Predictions of a model fitted to DFT for known or invented materials (not calculations):

Calculations on Rb2Pu3Al3NiO12 [P-3m1] with ML-r2SCAN meta-GGA yield a formation energy of -2.96 eV per atom.
Calculations on single-layer BiOI contacted by 1T-TaSe₂ with ML-r2SCAN+rVV10 yield a unrelaxed work of separation of 0.24 J/m².
With ML-r2SCAN+rVV10, we obtain for melt-quenched amorphous Si₀.₅₅P₀.₄₅O₁.₄₈N₀.₄₉ (remark: a learned potential made the glass) a Young's modulus of 90 GPa.
With ML-r2SCAN meta-GGA, we obtain for a (0001)-oriented Sc₄ZnIn₃Pt₅W surface [R3m] a work function of 4.15 eV.
Calculations on Fe on In's site in LiInS2 [P43212] with an ML model of the study of a defect (r2SCAN+rVV10, against HSE06's band edges) (remark: further charges may be stable) yield a defect's formation energy in mid-gap, under the growth that favours it of 0.44 eV.
Calculations on an amorphous Ge₀.₉Hf₀.₁O₂ gate dielectric on AlGaAs₂ with ML-r2SCAN with hybrid band edges (remark: a learned potential made the glass; this method failed a lab check) yield an electron barrier of 0.27 eV.
Calculations on single-layer HfS₂ contacted by TaC(100) with ML-r2SCAN+rVV10 with HSE06 band edges (remark: this method failed a lab check) yield an electron barrier of 0.25 eV.
Calculations on face-centered cubic Ag(110) on β-Li₃Sb(110), lattice match 2 with ML-r2SCAN+rVV10 with HSE06 band edges (remark: this method failed a lab check) yield an electron barrier of 0.63 eV.
With ML-r2SCAN+rVV10 with HSE06 band edges, we obtain for single-layer ZrS₂ contacted by TaN(100) (remark: this method failed a lab check) an electron barrier of 0.36 eV.
Calculations on a (131)-oriented surface of aluminum tungsten oxide (AlWO₄) [C2/m] (from the bulk band edges) with ML-HSE06 hybrid DFT yield an ionization potential of 7.05 eV.
Calculations on the Ca-Fe-Cu-Pd compound Ca₃FeCu₇Pd₈ [Pmmm] with ML-r2SCAN meta-GGA yield a shear modulus of 48.5 GPa.
Calculations on cubic YSb(100) on rhombohedral Sb₂TeSe₂(0001) with ML-r2SCAN+rVV10 with HSE06 band edges (remark: this method failed a lab check) yield an electron barrier of -0.26 eV.